Estimates only: a machine-learned model predicted what each named method would give, and no value below is a calculation or measurement. Some random noise has been added.

Checked the surrogate HSE06 pair dissociation energy (energy needed to split the neutral pair into isolated neutral defects) for the nearest-neighbour pair of an extra Cr atom between lattice sites and H occupying one P site in zinc-blende GaP and got 2.7 eV.
In this work, the relaxed work of separation (impurity left on the energetically preferred surface) for NiAl(110) deposited over S impurities at 1.1e15 cm⁻² on TiO2-ended cubic perovskite-type SrTiO3(001) (remark: not checked against measurements) at the surrogate r2SCAN level is about 0.02 J/m².
Surrogate r2SCAN predicts the work of separation for Au(111) deposited over 6.0e14 atoms/cm² of Si on Nb-ended aluminium diboride-type NbB2(0001) (remark: not checked against measurements) to be 2.3 J/m2.
The surrogate r2SCAN+rVV10 relaxed work of separation (cost per unit area of detaching the film, with the impurity on the more favourable face) for an interface holding a sheet density of 2.1e14 P atoms per cm² between Pt(111) and rhombohedral trifluoride-type AlF3(01-12) (remark: this method failed a lab check: a work of adhesion's change between two substrates) is about 0.3 J/m2.
Within surrogate HSE06, the binding energy (separated minus paired, all defects neutral) for the 1NN complex of a single Sc interstitial with substitutional S in Si comes to 1.6 eV.
This section concerns the Cu(111)/molybdenum disilicide-type WSi2(001) junction incorporating Si at 8.5 atoms per nm² (remark: not checked against measurements), whose relaxed separation work in surrogate r2SCAN is about 2.1 J/m².
Entry for one C atom in an interstitial position at the plane of contact between Be and SiGe(001) (remark: an idealized interface): surrogate r2SCAN segregation energy (minimum dopant energy over interface sites minus its energy within the semiconductor) = about -2.2 eV.
For interstitial Ag at the junction of AuCu and Ge(001) (remark: an idealized interface), the surrogate r2SCAN segregation energy per atom (most stable interface position minus a position inside the semiconductor) is -1.4 eV.
The predicted work of separation (relaxed separated slabs minus the joined interface, per unit area, with the impurity on its preferred side) for Cu(111) in contact with Sc-ended ScB2(0001) (aluminium diboride structure) across an interface containing Cr at 0.21 monolayer coverage (remark: not checked against measurements), using surrogate r2SCAN, is about 3.0 J/m2.
Next is substitutional B on the Si site at the interface that Si(110) forms with FeCo2Si (remark: an idealized interface), where surrogate r2SCAN puts the segregation energy (energy change on moving the dopant from inside the semiconductor to its most stable interface site) at -0.17 eV.
If you need the defect-defect binding energy for the nearest-neighbour pair of Cu at a site normally held by Si and a single Pt atom replacing Si in Si (remark: all defects neutral), surrogate HSE06 gives 0.96 eV.
The pair binding energy (neutral charge states, negative if unbound) that surrogate HSE06 assigns to one Zr atom in place of a host Zn atom directly beside Ta substituting for Zn in ZnTe (F-43m) is about 1.1 eV.
Going by surrogate HSE06, the defect-pair binding energy for the 1NN complex of W on the Ge sublattice with a single W atom replacing Ge in SiGe, ordered as zinc blende (the real alloy is random) (remark: all defects neutral) should be 0.5 eV.
Estimated segregation energy (final minus initial energy as the dopant leaves the semiconductor interior for the best interface site) for the Ag interstitial where TiAl3 meets Si(111) (remark: an idealized interface) (surrogate r2SCAN): -2.6 eV.
Using surrogate r2SCAN, we find that the relaxed work of adhesion for the Co(0001)/monoclinic tungsten trioxide-type WO3(001) stack with H at an areal density of 4.6 nm^-2 between the layers (remark: not checked against measurements) is about 0.7 J/m2.
The value we adopt for the surrogate HSE06 binding energy (cost of moving the two defects far apart, all species neutral) of the nearest-neighbour pair of the N-on-Ge substitution and Sc at a site normally held by Si in SiGe (F-43m) is 3.27 eV.
For the complex binding energy (sum of the two neutral formation energies minus that of the neutral pair) for a defect pair in Si (Fd-3m) with the W_i defect next to the Zr_i defect, the surrogate HSE06 value is 1.2 eV.
The surrogate r2SCAN+rVV10 number for the interfacial work of separation of an overlayer of Pt(001) on TiSi2(001) (C54 structure) with 11.1 atoms of Zr per square nanometre at the buried interface (remark: this method has passed no lab check, and failed one on pairs that react) is 4.0 J/m2.
